Machine-learning estimates, not calculations

* rutile GeO2, C_O-Cu_i pair: ML-predicted HSE06 energy lowering upon pairing, C_O(-1) + Cu_i(+1) → C_O–Cu_i(0) 1.59 eV
* cubic GaAs, Cu replacing a Ga atom next to a Mn_i interstitial: ML-estimated HSE06 (remark: shallow levels aren't counted) +1/0 charge-state transition energy above the VBM 0.24 eV
* wurtzite GaN, complex of an extra, interstitial N atom and interstitial O: ML-HSE06 binding energy of the +2 complex 1.42 eV
* monoclinic HfO2 (P21/c), N at a site normally held by O in the first coordination shell of the Si_O substitutional defect: surrogate HSE06 complex binding energy for total charge +3 2.82 eV
* quartz (SiO2) (P3221), P_Si-Cu_i complex: ML-estimated HSE06 (remark: shallow levels aren't counted) ε(+3/+2) above the valence band maximum 0.64 eV
* 2H-AlN, Li_i interstitial beside an Y atom occupying an Al site: estimated HSE06 binding energy associated with Y_Al(0) + Li_i(-1) → Y_Al–Li_i(-1) 0.78 eV
* h-BN (P63/mmc), Hf replacing a B atom paired with a Mg_B substitution: ML-HSE06 binding energy (positive if they attract) (between neutral defects) 3.83 eV
* zinc-blende CdTe, Ag-on-Cd substitution and Al on the Cd sublattice on neighbouring sites: ML-predicted HSE06 energy lowering upon pairing, Ag_Cd(-1) + Al_Cd(+1) → Ag_Cd–Al_Cd(0) 0.34 eV
* c-In2O3, O interstitial as a nearest neighbour of the Be_i defect: estimated HSE06 binding energy at E_F = mid-gap 0.4 eV
* zinc-blende SiGe, interstitial F next to interstitial Fe, an ordered alloy: surrogate HSE06 (remark: shallow levels aren't counted) ε(+1/0) − E_V 0.05 eV
* Hf0.5Zr0.5O2 in hafnia's polar orthorhombic form, with Hf and Zr in alternate (001) planes, Fe in place of one Zr atom paired with an extra, interstitial H atom: surrogate HSE06 (remark: shallow levels aren't counted) ε(+2/+1) above the valence band maximum 0.63 eV
* CoSi2 (Fm-3m), Te hopping via vacancies, fluorite-type, on Co's site, paired with a vacancy of Co: ML-r2SCAN diffusion barrier 3.12 eV